Learned estimates of DFT results for possibly hypothetical materials (not simulated directly):

Calculations on Na2AgCeCl8 in P-1 with ML-r2SCAN+rVV10 yield a hole effective mass along [001] of 4.1 m_0.
With ML-r2SCAN, we obtain for NaPuMoO8S in I-4, no. 82 a hole effective mass along [001] of 31 m_0.
Calculations on ZrNb(PO4)3 in R3c with ML-r2SCAN yield a hole effective mass along [001] of 5.2 m_0.
Calculations on ordered Rb0.5Li0.5AlBr4 in P2_1/c, no. 14 with ML-r2SCAN+rVV10 yield a hole effective mass along [001] of 7.5 m_0.
With ML-r2SCAN+rVV10, we obtain for ordered Ba0.5Sr0.5Te0.5S0.5 in R3m, no. 160 a hole effective mass along [001] of 1.24 m_0.
Calculations on C15Li8F3NO2 in Cc with ML-r2SCAN+rVV10 yield a hole effective mass along [001] of 5.5 m_0.
Calculations on CoIn2O4 in P41 with ML-r2SCAN+U yield a hole effective mass along [001] of 12.2 m_0.
Calculations on Sc8K7SbSe18 in C2/m, no. 12 with ML-r2SCAN+rVV10 yield a hole effective mass along [001] of 5.6 m_0.
Calculations on Na4AtBr3 in Cmmm, no. 65 with ML-r2SCAN+rVV10 yield a hole effective mass along [001] of 1.92 m_0.
Calculations on Li6Gd2UN6 in P-31m with ML-r2SCAN yield a hole effective mass along [001] of 1.88 m_0.
With ML-r2SCAN+rVV10, we obtain for CaLi2IBrCl2 in I4mm, no. 107 a hole effective mass along [001] of 5.4 m_0.
With ML-r2SCAN, we obtain for GaNdO3 in P-1, no. 2 a hole effective mass along [001] of 3.8 m_0.
With ML-r2SCAN+rVV10, we obtain for Th2O2(SiO4) in P21212 a hole effective mass along [001] of 4.2 m_0.
With ML-r2SCAN, we obtain for Ta2K2BSe7 in Pmmm, no. 47 a hole effective mass along [001] of 2.24 m_0.
With ML-r2SCAN+rVV10, we obtain for LuBaKH6 in P-6m2, no. 187 a hole effective mass along [001] of 1.12 m_0.
With ML-r2SCAN+rVV10, we obtain for Hf2Se3Te in Pmn21 a hole effective mass along [001] of 1.78 m_0.
Calculations on AgBaAsO4 in I-4, no. 82 with ML-r2SCAN yield a hole effective mass along [001] of 5.5 m_0.
With ML-r2SCAN+U, we obtain for HfV2Cr2Hg2Rh2O14 in P-1 a hole effective mass along [001] of 3.9 m_0.
Calculations on PdB12S11O54 in P1, no. 1 with ML-r2SCAN+rVV10 yield a hole effective mass along [001] of 13.6 m_0.
Calculations on GaF3 in P-3c1, no. 165 with ML-r2SCAN yield a hole effective mass along [001] of 6.4 m_0.
Calculations on Sb2O3 in R-3c, no. 167 with ML-r2SCAN+rVV10 yield a hole effective mass along [001] of 1.23 m_0.
With ML-r2SCAN+rVV10, we obtain for NbRbH2Cl8 in P-1, no. 2 a hole effective mass along [001] of 5.4 m_0.
With ML-r2SCAN+U, we obtain for Tl7Mn4Rb21O18 in P-3, no. 147 a hole effective mass along [001] of 9.4 m_0.
Calculations on Hf2N2S in P-3m1 with ML-r2SCAN yield a hole effective mass along [001] of 0.43 m_0.
Calculations on Ag2Rb3Cl5 in Immm, no. 71 with ML-r2SCAN+rVV10 yield a hole effective mass along [001] of 7.3 m_0.
Calculations on CsAlH4 in Pnma with ML-r2SCAN yield a hole effective mass along [001] of 5.6 m_0.
With ML-r2SCAN, we obtain for HgMnNaKH6 in P2_1/m, no. 11 a hole effective mass along [001] of 4.1 m_0.
Calculations on AuK3I2 in Immm, no. 71 with ML-r2SCAN+rVV10 yield a hole effective mass along [001] of 5.1 m_0.
Calculations on CdSr2N2 in I4/mmm, no. 139 with ML-r2SCAN yield a hole effective mass along [001] of 2.21 m_0.
Calculations on W2GdLiO8 in I-4, no. 82 with ML-r2SCAN yield a hole effective mass along [001] of 9.7 m_0.
Calculations on Cd5Sc2Cs2Te7S2 in P-1, no. 2 with ML-r2SCAN+rVV10 yield a hole effective mass along [001] of 1.97 m_0.
Calculations on Ca3RbK4H11 in I4/mmm, no. 139 with ML-r2SCAN yield a hole effective mass along [001] of 6.8 m_0.